ML-HSE06 + spin-orbit coupling gives the Al0.8125Ga0.1875P–Al0.9375Ga0.0625P heterointerface, (110) orientation, at the in-plane lattice constant of InP (remark: this method failed a lab check) a valence band offset of Al0.8125Ga0.1875P with respect to Al0.9375Ga0.0625P of 0.07 eV. ML-HSE06 + spin-orbit coupling predicts that the AlAs0.875P0.125–InP heterointerface, (001) orientation, at the in-plane lattice constant of GaAs (remark: this method failed a lab check) has a valence band offset of AlAs0.875P0.125 with respect to InP of -0.29 eV.